TiCo3Ga2 (P4/mmm) by ML-DFT (r2SCAN) → ρλ product along the best axis 13 ×10⁻¹⁶ Ω m²
Ba13AlSi9AgAu5 (Cm) by ML-DFT (r2SCAN) → ρλ product along the best axis 52 ×10⁻¹⁶ Ω m²
La2Cu4InSn3 (P-4m2) by ML-DFT (r2SCAN) → ρλ product along the best axis 15 ×10⁻¹⁶ Ω m²
Zr7Sb2P2 (Imm2) by ML-DFT (r2SCAN) → ρλ product along the best axis 19 ×10⁻¹⁶ Ω m²
ZrNiSn (I4mm) by ML-DFT (r2SCAN) → ρλ product along the best axis 25 ×10⁻¹⁶ Ω m²
CoTe (cobalt monotelluride) (P63/mmc) by ML-DFT (r2SCAN) → ρλ product along the best axis 17 ×10⁻¹⁶ Ω m²
K6TcP4 (P63mc) by ML-r²SCAN+rVV10 → ρλ product along the best axis 85 ×10⁻¹⁶ Ω m²
BaCo5Ni5Sn8 (P4/nmm) by ML-DFT (r2SCAN) → ρλ product along the best axis 17 ×10⁻¹⁶ Ω m²
Ti2As (P-62m) by ML-DFT (r2SCAN) → ρλ product along the best axis 18 ×10⁻¹⁶ Ω m²
Sc4Mo2W2C3N3 (C2/m) by ML-DFT (r2SCAN) → ρλ product along the best axis 16 ×10⁻¹⁶ Ω m²
Ni2CuAl (I4/mmm) by ML-DFT (r2SCAN) → ρλ product along the best axis 5.9 ×10⁻¹⁶ Ω m²
YZrCu2N4 (P4/nmm) by ML-DFT (r2SCAN) → ρλ product along the best axis 15 ×10⁻¹⁶ Ω m²
Hf4FeCoP2 (Pm) by ML-DFT (r2SCAN) → ρλ product along the best axis 16 ×10⁻¹⁶ Ω m²
YPt3P (P4mm) by ML-DFT (r2SCAN) → ρλ product along the best axis 14 ×10⁻¹⁶ Ω m²
Mg14HfBi (P-6m2) by ML-DFT (r2SCAN) → ρλ product along the best axis 17 ×10⁻¹⁶ Ω m²
Ba2MgAg4Te3 (P-4m2) by ML-r²SCAN+rVV10 → ρλ product along the best axis 43 ×10⁻¹⁶ Ω m²
PdAu6 (P4/mmm) by ML-DFT (r2SCAN) → ρλ product along the best axis 11 ×10⁻¹⁶ Ω m²
Hf2FeSi2 (P4/mbm) by ML-DFT (r2SCAN) → ρλ product along the best axis 28 ×10⁻¹⁶ Ω m²
Eu4Sm2Te (I4/mmm) by ML-r²SCAN+rVV10 → ρλ product along the best axis 45 ×10⁻¹⁶ Ω m²
Zr4Co2Te3S3 (C2/c) by ML-DFT (r2SCAN) → ρλ product along the best axis 54 ×10⁻¹⁶ Ω m²
HfSnPt6 (P4/mmm) by ML-DFT (r2SCAN) → ρλ product along the best axis 41 ×10⁻¹⁶ Ω m²
V2Ni6Rh (C2/m) by ML-DFT (r2SCAN) → ρλ product along the best axis 11 ×10⁻¹⁶ Ω m²
Mg4NbRh5 (P4/mmm) by ML-DFT (r2SCAN) → ρλ product along the best axis 12 ×10⁻¹⁶ Ω m²
Ti7Sn3N2 (I4/mmm) by ML-DFT (r2SCAN) → ρλ product along the best axis 19 ×10⁻¹⁶ Ω m²
Ag3TiTe4 (Cmmm) by ML-r²SCAN+rVV10 → ρλ product along the best axis 20 ×10⁻¹⁶ Ω m²
Ac8As3Te4Ir (R-3m) by ML-DFT (r2SCAN) → ρλ product along the best axis 40 ×10⁻¹⁶ Ω m²
SrPd10Bi (Pmmm) by ML-DFT (r2SCAN) → ρλ product along the best axis 11 ×10⁻¹⁶ Ω m²
SrIn4Ge6 (I-42m) by ML-DFT (r2SCAN) → ρλ product along the best axis 40 ×10⁻¹⁶ Ω m²
Y2Cu4Ni3SbAs4 (Pm) by ML-DFT (r2SCAN) → ρλ product along the best axis 18 ×10⁻¹⁶ Ω m²
Y2Rh4Sn3Bi (P-4m2) by ML-DFT (r2SCAN) → ρλ product along the best axis 15 ×10⁻¹⁶ Ω m²
LaRuAl4Ge2 (P4/mmm) by ML-DFT (r2SCAN) → ρλ product along the best axis 23 ×10⁻¹⁶ Ω m²
Hf4Sb3Pb2O6 (Pm) by ML-r²SCAN+rVV10 → ρλ product along the best axis 20 ×10⁻¹⁶ Ω m²